The following values are all machine-learning estimates of the named functional's results, rather than calculations or measurements. Some random noise has been added.

For the Sr-on-Ge substitution directly beside a single Ga atom replacing Si in SiGe, the neutral complex binding energy expected from ML-predicted HSE06 is 0.9 eV.
ML-predicted HSE06 | Li substituting for Te immediately neighbouring Y at a site normally held by Te in monolayer MoTe2 | complex binding energy (sum of the two neutral formation energies minus that of the neutral pair) | about 0.33 eV
In this work, the work of separation after relaxation for Bi(0001) bonded to SiO2(110) (rutile structure) with B at 10.3 atoms per nm² in between (remark: not checked against measurements) at the ML-predicted r2SCAN level is 0.2 J/m2.
Next is a film of Cr(110) on rock salt-type TaN(110) with F at a dose of 6.1e14 cm^-2 at the interface (remark: this method has passed no lab check, and failed one on pairs that react), where ML-predicted r2SCAN+rVV10 puts the relaxed separation work (lower of the values for leaving the impurity on the film or on the substrate) at about 1.38 J/m2.
[ML-predicted HSE06] The pair dissociation energy (energy needed to split the neutral pair into isolated neutral defects) for a complex of the Sn-on-Si substitution and an interstitial H atom at nearest-neighbour separation in SiGe (F-43m) is 0.1 eV.
System: a layer of Cu(111) on a substrate of zircon-type HfSiO4(100) with N at an areal density of 6.4 nm^-2 sandwiched between them (remark: not checked against measurements); functional: ML-predicted r2SCAN; interfacial work of separation (both surfaces relaxed, impurity retained by the one that binds it more strongly): 0.1 J/m².
The ML-predicted HSE06 data give the pair stabilization energy (energy saved by combining two neutral defects into a neutral complex) for one Br atom in place of a host Sb atom and the Pd interstitial in adjacent positions in the zinc-blende GaSb lattice as 0.77 eV.
For Cu(111) on VB(101) (CrB structure) with Zr at 10.4 atoms per nm² between them (remark: this method has passed no lab check, and failed one on pairs that react), the ML-predicted r2SCAN+rVV10 relaxed separation energy per unit area is about 3.2 J/m².
According to ML-predicted r2SCAN+rVV10, the work of separation for the RuAl(110)/rhenium diboride-type ReB2(10-10) interface after the addition of 3.7 C atoms per square nanometre (remark: this method has passed no lab check, and failed one on pairs that react) equals 3.96 J/m².
Next is the Na(110)-on-SrF2(111) (fluorite structure) interface carrying 5.6e14 atoms/cm² of Mg (remark: this method failed a lab check: a work of adhesion's change between two substrates), where ML-predicted r2SCAN+rVV10 puts the relaxed separation energy per unit area at 0.42 J/m².
The pair stabilization energy (energy saved by combining two neutral defects into a neutral complex) obtained with ML-predicted HSE06 for SiGe (F-43m) with Cr substituting for Ge sitting right next to one Pd atom in an interstitial position is about 1.6 eV.
